Surrogate-model predictions

surrogate r2SCAN+rVV10 predicts that P42/mnm MoO2(001) on Fm-3m ZrN(100) has a work of separation W_sep of 2.78 J/m^2.
surrogate r2SCAN+rVV10 predicts that cubic Mg2Ge (110)/rhombohedral RbYS2 (10-14) has a work of separation W_sep of 0.8 J/m^2.
surrogate r2SCAN+rVV10 predicts that F-43m InSb(100) on P-3m1 MgBr2(0001) has a work of separation W_sep of 0.17 J/m^2.
surrogate r2SCAN+rVV10 gives Pa-3 PdAs2(110) on I-42d CuAlTe2(110) (remark: this method failed a lab check: work of separation) a work of separation W_sep of 1.15 J/m^2.